A fitted model's guesses for possibly hypothetical materials.

Y2CuZn (space group P4/mmm)
functional: ML-r²SCAN
absorption of a small sphere in water (400 to 700 nm): 22 μm²/μm³